Approximate values: calculated results with some random noise added.

We consider interstitial N (Nᵢ) diffusion in zircon-type ZrSiO₄ (+3 charge state), for which the approximate HSE06 migration barrier (in all three dimensions) is about 2.7 eV.
This section concerns the Ru Σ7(0001) twist GB with O_i at site 1 and S_Ru at the loose site, whose segregation energy per defect in approximate r2SCAN (VASP, on a learned potential's structure, cutoff ev: 450, mesh ang: 32, semicore: True) is -1.74 eV.
With approximate r2SCAN (Ansatz, on VASP's structure, force limit: 0.01), the shift of the electron barrier for the C-doped a-Ti₀.₅₀Si₀.₅₀/Si contact (sample 18, dopant on Si site 12 in the film, coordination 8 Ti + 1 Si) is 0.10 eV.
Checked the approximate r2SCAN+rVV10 with HSE06 band edges conduction offset (film less substrate) for P1̄ HfZrO₄(001) [baddeleyite (001)] on R3̄m Bi₂GeTe₄(0001) and got 2.2 eV.
Modelling a Cl–Mg defect pair (ClO–MgAl) in corundum (aluminum oxide) with approximate r2SCAN, one finds that the lowest energy found relative to the nearest pair (charge 0, 4.33 Å apart) is about 0.50 eV.
The approximate HSE06 number for the top of the highest hop in which the guest moves of migration of the Ca_Al–V_Al pair in θ-aluminum oxide (-4 charge state) (remark: r2SCAN's barrier changed by +0.33 eV from the smaller supercell to the larger, so it may not be converged in the cell's size) is about 2.58 eV.
The approximate r2SCAN number for the migration barrier (within the (0 0 1) plane) of interstitial S (Sᵢ) diffusion in hexagonal lanthana (-2 charge state) (remark: In r2SCAN a form with the displaced host atom further from the guest, or the host further rearranged, lies up to 1.2 eV below the lowest compact form; The lowest form's or the saddle's largest moves, in the smaller cell and then in HSE06, add up to over 0.8 Å, so HSE06's value is less sure) is 1.50 eV.
With the approximate r2SCAN (Ansatz, on VASP's structure, k points: 4) functional, the shift of the electron barrier for S replacing Ge in layer 3 at an amorphous Ti₀.₆₂(Si,Ge)0.38 contact to Si₀.₅Ge₀.₅ (sample 3, site 3, nearest neighbours: 1 Ti, 1 Ge, 2 Si) works out to -0.36 eV.
The value we adopt for the approximate HSE06 metastable transition level below conduction band (-1/-2) of a P–vacancy defect pair (PSi–VSi) in HfSiO₄ (hafnium silicate) (I4₁/amd) (remark: P_Si–v_Si can rearrange into a lower defect) is 4.9 eV.
The entry for Bi in place of P at the interface of In0.5Al0.5P on In0.5Ga0.5P(001) (0.78×10¹⁴ per cm²) records the approximate r2SCAN segregation energy (from the interior of In0.5Al0.5P) as -0.29 eV.
The approximate HSE06 result for the migration barrier (in all three dimensions) of Sn migration by the vacancy mechanism in SiC (F-43m, 3C, on Si's site, paired with a vacancy of Si, charge -1, unpaired electrons: 1) (remark: The final single points moved r2SCAN's barrier by -0.13 eV, so it depends on the k-points, or on which electronic state a run finds; At the lowest form or the saddle a carrier is only weakly bound, and spreads over much of the supercell) is about 4.7 eV.
[approximate r2SCAN] The segregation energy (from the interior of Si) for Se_Ge or Se_Si at the Ge/Si(110) interface (impurity sheet density 1.59×10¹⁴ cm⁻²) is -0.07 eV.
In the approximate r2SCAN (VASP, unrelaxed, cells: 4) description of Ga for Si in plane 2 (site 2, with 4 Si as neighbours) at a contact of amorphous Ti0.33Si0.67 on Si, sample 4, the shift of the electron barrier is 0.6 eV.
For the hole barrier from the lower sheet into the upper of 1L-MoₓW₁₋ₓSe₂ (x = 0.75)/1L-MoSeTe (remark: this method failed a lab check: barrier for holes), approximate r2SCAN+rVV10 with HSE06 band edges yields 0.70 eV.
The approximate PBE0 result for the transition level above valence band (+3/+1) of a C–H defect pair (C_O–Hᵢ) in monoclinic zirconium dioxide is about 2.92 eV.
